According to ML-r2SCAN meta-GGA, the (110) facet of trisilicon tetranitride (I-43d) has an ionization energy of 6.5 eV.
According to ML-r2SCAN+rVV10, the (2-1-13) facet of ordered Ba0.125Sr0.875O2 (R-3) has an ionization energy of 4.0 eV.
At the ML-r2SCAN+rVV10 level, the (001) surface of Rb6Ti3Be3HgBr12F12 (I4/mmm) shows an ionization energy of 6.1 eV.
According to ML-r2SCAN meta-GGA, the (100) surface of SO2 (Aea2) has an ionization energy of 7.7 eV.
At the ML-r2SCAN meta-GGA level, the (010) facet of cadmium pyrotantalate (C2/m) shows an ionization energy of 7.0 eV.
At the ML-r2SCAN meta-GGA level, the (1-10) facet of Zr5Sn4O15 (P-1) shows an ionization energy of 5.5 eV.
According to ML-r2SCAN meta-GGA, the (100) surface of AlSiSbO6 (P42nm) has an ionization energy of 8.2 eV.
According to ML-r2SCAN meta-GGA, the (01-11) facet of SrZn2As2 (P-3m1) has an ionization energy of 3.8 eV.
At the ML-r2SCAN+rVV10 level, the (010) surface of CaPb2O3 (Pnma) shows an ionization energy of 4.8 eV.
At the ML-r2SCAN meta-GGA level, the (111) facet of C2H8N10O4 (P21/c) shows an ionization energy of 6.7 eV.
At the ML-r2SCAN meta-GGA level, the (10-11) facet of KErO2 (R-3m) (remark: 4f levels left out) shows an ionization energy of 3.5 eV.
At the ML-r2SCAN meta-GGA level, the (110) facet of Li2AlGaO4 (I-4) shows an ionization energy of 6.2 eV.
According to ML-r2SCAN meta-GGA, the (010) facet of Cs2ZnTe2 (Ibam) has an ionization energy of 3.5 eV.
According to ML-r2SCAN meta-GGA, the (012) facet of HoWBO6 (P21) (remark: 4f levels left out) has an ionization energy of 7.6 eV.
At the ML-r2SCAN meta-GGA level, the (11-22) surface of FrRbTeF6 (P3) shows an ionization energy of 6.5 eV.
According to ML-r2SCAN meta-GGA, the (100) facet of CsLi(NO3)2 (P-421m) has an ionization energy of 6.7 eV.
According to ML-r2SCAN meta-GGA, the (310) facet of Zn2GaS2N (Cmc21) has an ionization energy of 6.2 eV.
At the ML-r2SCAN meta-GGA level, the (310) facet of Na7Al7GeS16 (C2) shows an ionization energy of 5.3 eV.
At the ML-r2SCAN+rVV10 level, the (201) facet of yttrium monoaluminate (Pnma) shows an ionization energy of 6.6 eV.
At the ML-r2SCAN meta-GGA level, the (011) facet of ordered Cs0.5Rb0.5H (Pnma) shows an ionization energy of 3.2 eV.
According to ML-r2SCAN+rVV10, the (023) facet of CaAgTaS4 (Cmcm) has an ionization energy of 6.1 eV.
According to ML-r2SCAN meta-GGA, the (11-1) facet of Cs5KTi2O7 (P-1) has an ionization energy of 3.1 eV.
At the ML-r2SCAN+rVV10 level, the (111) facet of Na6O(SeO4)2 (Fm-3m) shows an ionization energy of 5.1 eV.
According to ML-r2SCAN meta-GGA, the (101) facet of ZnIn2GeAs4 (I-42m) has an ionization energy of 5.0 eV.